Machine-learning estimates, not calculations

surrogate r²SCAN+rVV10 predicts that Fm-3m YB12(111) on Fm-3m Ag(111) has a work of separation of 2.3 J/m².

surrogate r²SCAN+rVV10 gives LaOS (201) on top of cubic ZrO<sub>2</sub> (111) a work of separation of 1.1 J/m².

surrogate r²SCAN+rVV10 gives Ta<sub>2</sub>Ni (101) on top of tetragonal MoO<sub>2</sub> (001) a work of separation of 3.9 J/m².

surrogate r²SCAN+rVV10 predicts that YbPd (111) on top of CuAu<sub>3</sub> (100) has a work of separation of 3 J/m².

surrogate r²SCAN+rVV10 gives Amm2 KNbO3(010) on P43212 Cu2S(101) a work of separation of 0.6 J/m².

surrogate r²SCAN+rVV10 predicts that SiO<sub>2</sub> (001) (P4<sub>1</sub>2<sub>1</sub>2) on top of SrO (100) has a work of separation of 2.6 J/m².

surrogate r²SCAN+rVV10 gives Gd<sub>3</sub>NbO<sub>7</sub> (010) on top of La<sub>3</sub>TaO<sub>7</sub> (100) a work of separation of 1 J/m².

surrogate r²SCAN+rVV10 gives TiO<sub>2</sub> (101) (P4<sub>2</sub>/mnm) on top of OsAs<sub>2</sub> (010) a work of separation of 0.7 J/m².

surrogate r²SCAN+rVV10 predicts that Cu<sub>2</sub>HgSiTe<sub>4</sub> (110) on top of BaSnO<sub>3</sub> (110) has a work of separation of 0.8 J/m².

surrogate r²SCAN+rVV10 gives NbC (100) on top of PdS (101) (remark: this method failed a lab check: work of separation) a work of separation of 1.3 J/m².

surrogate r²SCAN+rVV10 predicts that P4/mbm Hf3Si2(110) on Pbcm TlF(100) (remark: this method failed a lab check: work of separation) has a work of separation of 1.4 J/m².

surrogate r²SCAN+rVV10 predicts that Be (10-10) on top of NbTe<sub>4</sub> (100) has a work of separation of 1 J/m².